# Surrogate-model predictions (not first-principles results)

Task: estimate the ML-r2SCAN result for BiY3O6 (#38).
Answer: Young's modulus (Y) 141 GPa

Q: What does ML-r2SCAN give for ordered CdTe0.2S0.8 (#14)?
A: The Young's modulus (Y) is 40.6 GPa.

Task: estimate the ML-r2SCAN result for SnRhLu (#216).
Answer: Young's modulus (Y) 104 GPa

Q: What does ML-r2SCAN+rVV10 give for YBa2F2 (#139)?
A: The Young's modulus (Y) is 38.5 GPa.

Q: What does ML-r2SCAN give for Ti2Te3 (#163)?
A: The Young's modulus (Y) is 82 GPa.

Q: What does ML-r2SCAN+rVV10 give for TaRbH6 (#148)?
A: The Young's modulus (Y) is 31.6 GPa.

Task: estimate the ML-r2SCAN+U result for Ti14Ni5Li3Si2O32 (#1).
Answer: Young's modulus (Y) 178 GPa

Task: estimate the ML-r2SCAN+D4 result for Zr9Sb5AsH4N5 (#14).
Answer: Young's modulus (Y) 93 GPa